{"formula": "Co₂ZrGa (100)", "sg": "I4/mmm, #139", "xc": "an ML model of the study of adsorption in HSE06 (starting from r2SCAN's structures)", "sulfur adsorption energy calculated with the HSE06 hybrid functional [eV]": -3.02}
{"formula": "Mn₂ZrO₄", "sg": "P4₁22, #91", "xc": "ML-r2SCAN+U", "remark": "without LO-TO splitting", "highest optical phonon frequency at Γ [cm⁻¹]": 657}